Surrogate-model predictions

At the ML-r²SCAN+rVV10 level, P42/nmc HgI2(001) on Fm-3m CaO(100) shows a work of separation of 0.28 J/m².

At the ML-r²SCAN+rVV10 level, cubic yttrium phosphide (100) on a monoclinic tantalum diarsenide (10-1) substrate shows a work of separation of 0.83 J/m².

At the ML-r²SCAN+rVV10 level, cubic Ba3SnO(110) on a β-Ta2N(10-10) substrate shows a work of separation of 1.62 J/m².

At the ML-r²SCAN+rVV10 level, cubic trivanadium silicide (111) on a rhombohedral Bi3Se4(0001) substrate shows a work of separation of 3.16 J/m².

According to ML-r²SCAN+rVV10, tetragonal titanium trialuminide (101) on a wurtzite-derived Mg2PN3(100) substrate (remark: this method failed a lab check: work of separation) has a work of separation of 1.66 J/m².

At the ML-r²SCAN+rVV10 level, α-Co2Si(100) on a tetragonal Nb3Si2(100) substrate shows a work of separation of 6.07 J/m².

According to ML-r²SCAN+rVV10, antifluorite diiridium phosphide (100) on an α-Ti3SiC2(0001) substrate has a work of separation of 6.53 J/m².

According to ML-r²SCAN+rVV10, tetragonal tantalum dioxide (100) on an orthorhombic Sr3GeO(100) substrate (remark: this method failed a lab check: work of separation) has a work of separation of 1.16 J/m².